Surrogate-model predictions

- monoclinic HfO<sub>2</sub>, B<sub>Hf</sub>–Be<sub>i</sub> pair: estimated HSE06 binding energy E<sub>b</sub> (> 0 is attractive) for neutral pair from neutral constituents 5.36 eV
- ordered Hf<sub>0.5</sub>Zr<sub>0.5</sub>O<sub>2</sub> (Pc, No. 7), Al<sub>Zr</sub>–Zn<sub>Hf</sub> pair, ordered mixed crystal: ML-HSE06 binding energy E<sub>b</sub> (> 0 is attractive) for neutral pair from neutral constituents 1.11 eV
- tungstenite (WS<sub>2</sub>) (P6<sub>3</sub>/mmc, No. 194), B<sub>W</sub>–Sr<sub>W</sub> pair: estimated HSE06 binding energy E<sub>b</sub> (> 0 is attractive) for Fermi energy at the conduction band edge -0.77 eV
- c-Si, Co<sub>i</sub>–Li<sub>i</sub> pair: estimated HSE06 binding energy E<sub>b</sub> (> 0 is attractive) for Fermi energy at mid-gap -0.28 eV
- bixbyite In<sub>2</sub>O<sub>3</sub>, Si<sub>In</sub>–N<sub>i</sub> pair: ML-predicted HSE06 binding energy E<sub>b</sub> (> 0 is attractive) for neutral pair from neutral constituents 1.76 eV
- cubic Y2O3 (Ia-3), F on O's site next to interstitial C: ML-HSE06 binding energy E<sub>b</sub> (> 0 is attractive) for (F<sub>O</sub>-C<sub>i</sub>)<sup>1-</sup> from F<sub>O</sub><sup>1+</sup> + C<sub>i</sub><sup>2-</sup> 1.26 eV
- monoclinic ZrO<sub>2</sub>, C<sub>O</sub>–Fe<sub>Zr</sub> pair: ML-estimated HSE06 binding energy E<sub>b</sub> (> 0 is attractive) for Fermi energy at mid-gap 2.58 eV
- monoclinic Ga<sub>2</sub>O<sub>3</sub>, F<sub>O</sub>–Sr<sub>Ga</sub> pair: ML-estimated HSE06 binding energy E<sub>b</sub> (> 0 is attractive) for (F<sub>O</sub>-Sr<sub>Ga</sub>)<sup>0</sup> from F<sub>O</sub><sup>1+</sup> + Sr<sub>Ga</sub><sup>1-</sup> 0.94 eV
- α-Al<sub>2</sub>O<sub>3</sub>, Nb<sub>Al</sub>–Co<sub>i</sub> pair: surrogate HSE06 binding energy E<sub>b</sub> (> 0 is attractive) for neutral pair from neutral constituents 1.36 eV
- h-BN (P63/mmc), Lu on B's site next to a vacancy of N: ML-estimated HSE06 binding energy E<sub>b</sub> (> 0 is attractive) for neutral pair from neutral constituents 3.91 eV
- rutile TiO<sub>2</sub> (P4<sub>2</sub>/mnm, No. 136), N<sub>O</sub>–Sn<sub>Ti</sub> pair: ML-predicted HSE06 binding energy E<sub>b</sub> (> 0 is attractive) for neutral pair from neutral constituents -0.04 eV
- 3C-SiC (F-43m, No. 216), F<sub>Si</sub>–Vac<sub>Si</sub> pair: ML-HSE06 binding energy E<sub>b</sub> (> 0 is attractive) for (F<sub>Si</sub>-Vac<sub>Si</sub>)<sup>1-</sup> from F<sub>Si</sub><sup>0</sup> + Vac<sub>Si</sub><sup>1-</sup> 2 eV
- InGaZnO4 (P2/m), La on Ga's site next to Mg on Zn's site, an ordered alloy: ML-HSE06 binding energy E<sub>b</sub> (> 0 is attractive) for neutral pair from neutral constituents 0.03 eV
- β-Si3N4 (P63/m), Sn on Si's site next to interstitial Cr: ML-predicted HSE06 binding energy E<sub>b</sub> (> 0 is attractive) for Fermi energy at mid-gap 0.36 eV
- alpha-GaN, Sn<sub>Ga</sub>–K<sub>i</sub> pair: ML-estimated HSE06 binding energy E<sub>b</sub> (> 0 is attractive) for (Sn<sub>Ga</sub>-K<sub>i</sub>)<sup>0</sup> from Sn<sub>Ga</sub><sup>1+</sup> + K<sub>i</sub><sup>1+</sup> + 2 e⁻ -0.23 eV
- cubic GaAs, Mg<sub>Ga</sub>–Cr<sub>i</sub> pair: ML-HSE06 binding energy E<sub>b</sub> (> 0 is attractive) for (Mg<sub>Ga</sub>-Cr<sub>i</sub>)<sup>1-</sup> from Mg<sub>Ga</sub><sup>1-</sup> + Cr<sub>i</sub><sup>0</sup> 0.2 eV